| Compound | Theory | Free energy change per solute atom on segregation from the bulk to grain boundaries [eV] |
|---|---|---|
| rhodium containing dissolved calcium at 550 kelvin | ML-r²SCAN | -1.24 |
| Ni in Mo at 500 K | ML-r²SCAN | -1.24 |
| Sb in an hcp Co matrix (T = 500 K) | ML-r²SCAN | -0.61 |
| silver containing dissolved gallium at 500 kelvin | ML-r²SCAN | -0.19 |
| Ti in Ni at 600 K | ML-r²SCAN | -0.40 |
| ruthenium containing dissolved potassium at 750 kelvin | ML-r²SCAN | -1.70 |
| O in Cu at 400 K | ML-r²SCAN | -0.89 |
| silver containing dissolved technetium at 750 kelvin | ML-r²SCAN | -0.03 |